Surrogate-model predictions

{"compound": "α-Al2O3", "system": "nearest-neighbor pair of substitutional yttrium on the aluminum sublattice and a hafnium atom occupying an aluminum site", "method": "ML-predicted HSE06", "remark": "shallow levels aren't counted", "transition level for 0/-1 relative to the VBM [eV]": 7.06}
{"compound": "wurtzite AlN", "system": "magnesium replacing an aluminum atom next to an extra, interstitial carbon atom", "method": "ML-predicted HSE06", "remark": "shallow levels aren't counted", "transition level for +3/+1 relative to the VBM [eV]": 1.44}